| crystal | space group | functional | optical refractive index |
|---|---|---|---|
| rhombohedral Sn2SeS | R3m, rhombohedral | ML-HSE06 hybrid DFT | 3.3 |
| orthorhombic Ti3Li14K2O14 | Immm, orthorhombic | ML-HSE06 hybrid DFT | 1.7 |
| monoclinic Nb3Ga11CaO24 | Cm, monoclinic | ML-r²SCAN, of the electrons alone, at long wavelengths | 2.1 |
| Zn5TeSe4 | P3m1 | ML-r²SCAN and r²SCAN+rVV10 | 2.6 |
| CsLiCo2C4Br2N4 | I4/mmm | ML-r²SCAN and HSE06 | 1.8 |
| orthorhombic TaCu3Se2O2 | Cmm2, orthorhombic | ML-r2SCAN meta-GGA | 2.5 |
| rhombohedral RbBS2 | R-3c, rhombohedral | ML-r²SCAN and r²SCAN+rVV10 | 1.8 |
| triclinic BaN2F12 | P1, triclinic | ML-r²SCAN and r²SCAN+rVV10 | 1.43 |